Task: estimate the ML-r²SCAN result for Sm3Zn2 [I4/mcm].
Answer: volume 25.9 Å³ per atom

Q: What does ML-r²SCAN give for Zn₁₂AgPd₄Au₂ [Cm, no. 8]?
A: The volume is 15.1 Å³ per atom.